formula; space group; functional; remark; result
monoclinic MoCo₂Rh; C2/m, monoclinic; ML-r²SCAN; -; shear modulus 113 GPa
cubic CuTeS(302); P2₁3, cubic; ML-r²SCAN+rVV10; -; surface energy 0.43 J/m²
rhombohedral YSc₃Cd₈Sb₄O₂₄; R3, rhombohedral; ML-PBEsol+U; -; static dielectric constant 17.9
melt-quenched amorphous Ga–Ge–Se (14 at.% Ga, 29 at.% Ge and 57 at.% Se); -; ML-r²SCAN+rVV10; a learned potential made the glass; formation energy -0.31 eV/atom
In2PtO5; Pnma; ML-r²SCAN; -; mean linear thermal expansion at 300 K 6.8 ppm/K
Sr3AlN3; P21/c; ML-r²SCAN; -; bulk modulus 83 GPa
amorphous Mg35Zr34Sb31 oxide; -; ML-r²SCAN+rVV10; a learned potential made the glass; Young's modulus 118 GPa
Mn2GeO6; P-31m; ML-r²SCAN; -; static dielectric constant 20.1
melt-quenched amorphous Sb–Se–S (40 at.% Sb, 43 at.% Se and 17 at.% S); -; ML-r²SCAN+rVV10; a learned potential made the glass; density 4.92 g/cm³
Fm-3m Na2S(111) on F-43m AlAs(110), fit 3; -; ML-r²SCAN+rVV10 with HSE06 band edges; -; valence offset (film less substrate) -0.22 eV
orthorhombic Ba₂CaO₃; Pnma, orthorhombic; ML-r²SCAN; -; estimated band gap 3.10 eV
monoclinic Si₂₆H₂₆Cl₂I₄O₂; P2₁, monoclinic; ML-r²SCAN+rVV10; -; hole mass 2.59 m_e